ML-r²SCAN+U predicts that beta-nickel oxalate (remark: without LO-TO splitting) has a highest zone-center phonon frequency of 1678 cm⁻¹.
ML-r²SCAN+rVV10 predicts that Pt$_2$MoTe$_4$ [I-42m] (remark: without LO-TO splitting) has a highest zone-center phonon frequency of 239 cm⁻¹.